Machine-learning estimates, not calculations

According to surrogate HSE06 hybrid DFT, a Li–N defect pair (Liᵢ–N_F) in alpha-calcium difluoride has a pair binding energy ((N_F-Liᵢ)⁰ from N_F⁻ + Liᵢ⁺, positive if bound) of 1.03 eV.

According to estimated HSE06 hybrid DFT, Fe on Al's site next to interstitial Li in wurtzite AlN (P63mc) has a pair binding energy ((Fe_Al-Liᵢ)⁻ from Fe_Al⁻ + Liᵢ⁺ + e⁻, positive if bound) of 1.16 eV.

According to ML-HSE06 hybrid DFT, a Fe–vacancy defect pair (Feᵢ–V_B) in cubic boron nitride has a pair binding energy ((V_B-Feᵢ)²⁺ from V_B⁰ + Feᵢ²⁺, positive if bound) of 3.31 eV.

At the ML-HSE06 hybrid DFT level, a Si–Mo defect pair (Si_Sr–Mo_Ti) in antiferrodistortive strontium titanium trioxide shows a pair binding energy (Fermi level at the conduction band minimum, positive if bound) of 0.12 eV.